Machine-learning estimates, not calculations

According to estimated r2SCAN+rVV10, a film of Pm-3m HoTl (110) on Pna2<sub>1</sub> ZnGeN<sub>2</sub> (010) (remark: this method failed a lab check: work of separation) has a work of interfacial separation of 2.25 J m-2.
According to estimated r2SCAN+rVV10, Zn (0001)/TiO<sub>2</sub> (001) (anatase structure) (remark: this method failed a lab check: a work of adhesion's change between two substrates) has a work of separation (WoS) of 0.59 J m-2.
According to estimated r2SCAN+rVV10, R-3m RbLaS2(10-14) on P-4m2 CdZnTe2(100) [zincblende (110)] has a work of interfacial separation of 0.45 J m-2.
At the estimated r2SCAN+rVV10 level, a film of P2<sub>1</sub>/c Pd<sub>7</sub>Se<sub>2</sub> (001) on P6<sub>3</sub>/mmc CuScO<sub>2</sub> (11-20) (remark: this method failed a lab check: work of separation) shows a work of interfacial separation of 1.29 J m-2.
According to estimated r2SCAN+rVV10, a film of Cmmm Nb<sub>5</sub>B<sub>6</sub> (010) on I4/mcm Zr<sub>2</sub>Si (101) has a work of interfacial separation of 4.11 J m-2.
At the estimated r2SCAN+rVV10 level, a film of Pm-3m Ti<sub>3</sub>AlC (100) on P6<sub>3</sub>/mmc Ho (10-10) shows a work of interfacial separation of 2.71 J m-2.
According to estimated r2SCAN+rVV10, a film of Pnma K<sub>2</sub>SO<sub>4</sub> (100) on P-3m1 Ba<sub>3</sub>MgNb<sub>2</sub>O<sub>9</sub> (0001) has a work of interfacial separation of 1.04 J m-2.
At the estimated r2SCAN+rVV10 level, Fd-3m LaPt2(111) on F-43m AlAs(110) (remark: this method failed a lab check: work of separation) shows a work of interfacial separation of 1.93 J m-2.